Surrogate-model predictions for materials that may not exist (not calculations)

With ML-RPBE, we obtain for the Sc₄Ta₉Co₇Si₉ (201̄) surface (C2/m, no. 12) an adsorption energy of H by RPBE of -0.90 eV. Calculations on CaRhGe₃ (Pm3̄n, no. 223) with ML-r2SCAN meta-GGA yield a plasma frequency of 3.70 eV. With ML-HSE06 + SOC, we obtain for GaAsSb (81.25% Sb)/SiGe (34.375% Ge) grown on Ge(110) (remark: this method failed a lab check) an electron barrier from the first layer into the second of -0.07 eV. With an ML model of an optimally tuned hybrid with spin-orbit coupling, we obtain for Rb₈As₂S (C2/m, no. 12) an estimated band gap of 1.16 eV. With ML-r2SCAN on a learned potential's paths, we obtain for Gd hopping between interstitial positions in Gd₅Y₃O₁₂ (C2/c, no. 15) (ion charge: 2, path: the easiest) a migration barrier of 1.57 eV. With ML-r2SCAN+rVV10, we obtain for a ZnSnO₃ (112̄0) [R3c]/Hf₂N₂S (011̄1) [P3̄m1] stack (remark: this method failed a lab check) a work of separation of 1.95 J/m². Calculations on the CuAl₂/AlN (0001) interface with ML-r2SCAN with HSE06 band edges (remark: this method failed a lab check) yield an electron barrier of 2.48 eV. With ML-r2SCAN+rVV10, we obtain for Pt (001) in contact with rock salt-type KBr (001) (remark: this method failed a lab check) a work of separation of 0.63 J/m². With ML-r2SCAN meta-GGA, we obtain for La₈Y₆Mg (R3̄, no. 148) a plasma frequency of 1.89 eV. Calculations on BaSr₂RuO₆ (P2₁/c, no. 14) with ML-r2SCAN meta-GGA yield a shear modulus of 34.1 GPa. Calculations on the FrRuF₃ (211) surface (I4/mcm, no. 140) (from the bulk band edges) with ML-r2SCAN meta-GGA yield an ionization potential of 4.22 eV. Calculations on BrCrN₄ (P4₂/mnm, no. 136) with ML-r2SCAN+rVV10 yield a plasma frequency of 1.39 eV.